# Predictions of a model fitted to DFT for real and hypothetical materials (not simulated directly)

amorphous Sc54Hf27S19 oxide by ML-r²SCAN (remark: a learned potential made the glass) -> static relative permittivity 15.8
amorphous Si–Ge–O (25.3 at.% Si, 8 at.% Ge and 66.7 at.% O) by ML-r²SCAN (remark: a learned potential made the glass) -> static relative permittivity 4.17
amorphous Hf–Si–O–N (29.7 at.% Hf, 4.8 at.% Si, 58.3 at.% O and 7.2 at.% N) by ML-r²SCAN (remark: a learned potential made the glass) -> static relative permittivity 17.7
amorphous GeAsSeS (atomic ratio Ge:As:Se:S = 20:12:29:39) by ML-r²SCAN (remark: a learned potential made the glass) -> static relative permittivity 7.07
amorphous Nb–Al–O (22.6 at.% Nb, 8.4 at.% Al and 69 at.% O) by ML-r²SCAN (remark: a learned potential made the glass) -> static relative permittivity 17.3
amorphous Si–Ca–Ti–P–O (22.4 at.% Si, 5.9 at.% Ca, 4.5 at.% Ti, 2.1 at.% P and 65 at.% O) by ML-r²SCAN (remark: a learned potential made the glass) -> static relative permittivity 6.55
amorphous Sn–Y–P–O–N (31.23 at.% Sn, 3.95 at.% Y, 0.72 at.% P, 51.92 at.% O and 12.18 at.% N) by ML-r²SCAN (remark: a learned potential made the glass) -> static relative permittivity 18.4
amorphous Si–B–Al–O–N (30.6 at.% Si, 7.4 at.% B, 3.3 at.% Al, 21.1 at.% O and 37.5 at.% N) by ML-r²SCAN (remark: a learned potential made the glass) -> static relative permittivity 6.73
amorphous GeSiAsTe (atomic ratio Ge:Si:As:Te = 10:32:15:43) by ML-r²SCAN (remark: a learned potential made the glass) -> static relative permittivity 14.0
amorphous AsTeSe (atomic ratio As:Te:Se = 15:53:32) by ML-r²SCAN (remark: a learned potential made the glass) -> static relative permittivity 25.1
amorphous Hf70Zr20Ti7Lu3 oxide by ML-r²SCAN (remark: a learned potential made the glass) -> static relative permittivity 20.5
amorphous Mg–Ta–O–N (36.5 at.% Mg, 10.9 at.% Ta, 29.9 at.% O and 22.6 at.% N) by ML-r²SCAN (remark: a learned potential made the glass) -> static relative permittivity 14.3
amorphous Si–Ca–Al–O (21.1 at.% Si, 9 at.% Ca, 7.5 at.% Al and 62.4 at.% O) by ML-r²SCAN (remark: a learned potential made the glass) -> static relative permittivity 6.69
amorphous Al40Si29B20Hf11 oxide by ML-r²SCAN (remark: a learned potential made the glass) -> static relative permittivity 6.52
amorphous Zn–W–Zr–In–O (18.9 at.% Zn, 7.9 at.% W, 6.4 at.% Zr, 4.5 at.% In and 62.3 at.% O) by ML-r²SCAN (remark: a learned potential made the glass) -> static relative permittivity 16.0
amorphous Ge–Pb–O (27.8 at.% Ge, 8.3 at.% Pb and 63.9 at.% O) by ML-r²SCAN (remark: a learned potential made the glass) -> static relative permittivity 9.5
amorphous Al63Si21B12Zr4 oxynitride with 16% N by ML-r²SCAN (remark: a learned potential made the glass) -> static relative permittivity 7.9
amorphous Sn60Al28Ga12 oxide by ML-r²SCAN (remark: a learned potential made the glass) -> static relative permittivity 12.9
amorphous La–Al–Ta–O (24.1 at.% La, 14.2 at.% Al, 1.2 at.% Ta and 60.5 at.% O) by ML-r²SCAN (remark: a learned potential made the glass) -> static relative permittivity 19.8
amorphous GeSbS (atomic ratio Ge:Sb:S = 39:15:46) by ML-r²SCAN (remark: a learned potential made the glass) -> static relative permittivity 19.3
amorphous BSe9 by ML-r²SCAN (remark: a learned potential made the glass) -> static relative permittivity 8.0
amorphous La–O–N (44.1 at.% La, 35.2 at.% O and 20.7 at.% N) by ML-r²SCAN (remark: a learned potential made the glass) -> static relative permittivity 28.0
amorphous Zr–Hf–Al–Lu–O (12 at.% Zr, 11 at.% Hf, 8.5 at.% Al, 3.9 at.% Lu and 64.6 at.% O) by ML-r²SCAN (remark: a learned potential made the glass) -> static relative permittivity 17.8
amorphous Si–Al–O–N (30.4 at.% Si, 9.6 at.% Al, 30 at.% O and 30 at.% N) by ML-r²SCAN (remark: a learned potential made the glass) -> static relative permittivity 7.22